At the ML-r2SCAN+rVV10 with HSE06 band edges level, a substitutional Re impurity at the W site (Re(W)) in WMoSe4 [Cmm2, no. 35] (at the allowed chemical potentials that minimize its formation energy) (remark: further charges may be stable) shows an E_form (E_F at midgap) of 0.7 eV.
According to an ML model of the study of a defect (r2SCAN, against HSE06's band edges), a substitutional Ta impurity at the Ti site (Ta(Ti)) in calcium titanate [Pnma, no. 62] (remark: further charges may be stable) has a defect formation energy at mid-gap under the most favorable growth conditions of -1.7 eV.
At the ML-r2SCAN with HSE06 band edges level, the O vacancy (V(O)) in silica [C2/c, no. 15] (at the allowed chemical potentials that minimize its formation energy) (remark: further charges may be stable) shows an E_form (E_F at midgap) of 1.2 eV.
At the ML-r2SCAN+rVV10 with HSE06 band edges level, the Mn vacancy (V(Mn)) in FrMnBr3 [P63/mmc, no. 194] (at the allowed chemical potentials that minimize its formation energy) (remark: further charges may be stable) shows an E_form (E_F at midgap) of 0.1 eV.
According to ML-r2SCAN with HSE06 band edges, the H interstitial (H(i)) in boron arsenate [P3121, no. 152] (at the allowed chemical potentials that minimize its formation energy) (remark: further charges may be stable) has an E_form (E_F at midgap) of 1.3 eV.
According to ML-r2SCAN with HSE06 band edges, F on O's site in Sr6CaSi(BO3)6 [R-3] (in the growth that favours it most) (remark: further charges may be stable) has an E_form (E_F at midgap) of 0.8 eV.
According to ML-r2SCAN with HSE06 band edges, a substitutional Ge impurity at the Sc site (Ge(Sc)) in Sc4C3 [I-43d, no. 220] (at the allowed chemical potentials that minimize its formation energy) (remark: further charges may be stable) has an E_form (E_F at midgap) of 2.0 eV.
According to ML-r2SCAN+rVV10 with HSE06 band edges, a substitutional Ti impurity at the Hg site (Ti(Hg)) in HgBeTe2 [I-42d, no. 122] (at the allowed chemical potentials that minimize its formation energy) (remark: further charges may be stable) has an E_form (E_F at midgap) of 1.3 eV.
At the ML model of the study of a defect (r2SCAN, against HSE06's band edges) level, interstitial In in MgMoO4 [P2/c] (remark: further charges may be stable) shows a defect formation energy at mid-gap under the most favorable growth conditions of 0.3 eV.
According to ML-r2SCAN+rVV10 with HSE06 band edges, the H interstitial (H(i)) in Li2Al2TeSe3 [C2, no. 5] (at the allowed chemical potentials that minimize its formation energy) (remark: further charges may be stable) has an E_form (E_F at midgap) of 1.8 eV.
According to an ML model of the study of a defect (r2SCAN, against HSE06's band edges), the Ni interstitial (Ni(i)) in bismuth tungstate [Pca21, no. 29] (remark: further charges may be stable) has a defect formation energy at mid-gap under the most favorable growth conditions of 0.1 eV.
According to ML-r2SCAN+rVV10 with HSE06 band edges, a substitutional Mg impurity at the Al site (Mg(Al)) in AuAlTe2 [Ibam, no. 72] (at the allowed chemical potentials that minimize its formation energy) (remark: further charges may be stable) has an E_form (E_F at midgap) of 0.6 eV.
According to ML-r2SCAN+rVV10 with HSE06 band edges, a Hg-on-Mg antisite defect (Hg(Mg)) in MgHgTe2 [R3m, no. 160] (at the allowed chemical potentials that minimize its formation energy) (remark: further charges may be stable) has an E_form (E_F at midgap) of 0.0 eV.
According to ML-r2SCAN+rVV10 with HSE06 band edges, a Te interstitial (Te(i)) in Sc3NbTe4 [P-43m, no. 215] (at the allowed chemical potentials that minimize its formation energy) (remark: further charges may be stable) has an E_form (E_F at midgap) of 1.9 eV.
According to ML-r2SCAN with HSE06 band edges, Ce on Sc's site in AcScS3 [Pnma] (in the growth that favours it most) (remark: further charges may be stable) has an E_form (E_F at midgap) of 0.6 eV.
According to ML-r2SCAN with HSE06 band edges, N on O's site in Ba3(PO4)2 [R-3m] (in the growth that favours it most) (remark: further charges may be stable) has an E_form (E_F at midgap) of 1.2 eV.
At the ML-r2SCAN with HSE06 band edges level, interstitial H in CsNbY2O6 [Pmn21] (in the growth that favours it most) (remark: further charges may be stable) shows an E_form (E_F at midgap) of 0.3 eV.
At the ML model of the study of a defect (r2SCAN, against HSE06's band edges) level, interstitial N in BeMo2N3 [P63/mcm] (remark: further charges may be stable) shows a defect formation energy at mid-gap under the most favorable growth conditions of 5.1 eV.
At the ML-r2SCAN+rVV10 with HSE06 band edges level, the Pd vacancy (V(Pd)) in Tl4In3AsPd2Se12 [P21, no. 4] (at the allowed chemical potentials that minimize its formation energy) (remark: further charges may be stable) shows an E_form (E_F at midgap) of 1.0 eV.
At the ML-r2SCAN with HSE06 band edges level, the Y vacancy (V(Y)) in YAlO2Se [Cmc21, no. 36] (at the allowed chemical potentials that minimize its formation energy) (remark: further charges may be stable) shows an E_form (E_F at midgap) of 2.4 eV.
According to an ML model of the study of a defect (r2SCAN, against HSE06's band edges, with one trapped carrier's self-interaction removed), a substitutional Al impurity at the Be site (Al(Be)) in beryllium sulfide [P63mc, no. 186] (remark: further charges may be stable) has a defect formation energy at mid-gap under the most favorable growth conditions of 0.2 eV.
At the ML-r2SCAN with HSE06 band edges level, interstitial Ba in BaCo2S4 [Pnma] (in the growth that favours it most) (remark: further charges may be stable) shows an E_form (E_F at midgap) of 6.5 eV.
At the ML-r2SCAN with HSE06 band edges level, a substitutional N impurity at the O site (N(O)) in orthorhombic barium disilicate (at the allowed chemical potentials that minimize its formation energy) (remark: further charges may be stable) shows an E_form (E_F at midgap) of 1.7 eV.
According to ML-r2SCAN+rVV10 with HSE06 band edges, the Se vacancy (V(Se)) in CdAl4As4Se [R3m, no. 160] (at the allowed chemical potentials that minimize its formation energy) (remark: further charges may be stable) has an E_form (E_F at midgap) of 0.9 eV.